Estimated by a model fitted to DFT

B27-TiB(001)/cubic LaMg(100) interface by ML-estimated r2SCAN+rVV10 => ideal work of separation 3.05 J m⁻²
zinc-blende ZnTe(100)/cubic Xe(100) interface by ML-estimated r2SCAN+rVV10 => ideal work of separation 0.18 J m⁻²
trigonal MgBr2(0001)/rhombohedral RbLaS2(10-14) interface by ML-estimated r2SCAN+rVV10 => ideal work of separation 0.23 J m⁻²
cubic HoTl(100)/hexagonal MoTe2(0001) interface by ML-estimated r2SCAN+rVV10 (remark: this method failed a lab check: work of separation) => ideal work of separation 1.39 J m⁻²
δ-NbN(100)/rhombohedral La2GeI2(0001) interface by ML-estimated r2SCAN+rVV10 (remark: this method failed a lab check: work of separation) => ideal work of separation 0.52 J m⁻²
Pm-3m ThTe(100) on Pm-3m TmTl(111) by ML-estimated r2SCAN+rVV10 => ideal work of separation 2.36 J m⁻²
monoclinic NbTe2(10-1)/cubic LiCl(100) interface by ML-estimated r2SCAN+rVV10 (remark: this method failed a lab check: work of separation) => ideal work of separation 0.21 J m⁻²
orthorhombic Ru4Si3(001)/CaCu5-type YCo5(10-10) interface by ML-estimated r2SCAN+rVV10 => ideal work of separation 4.5 J m⁻²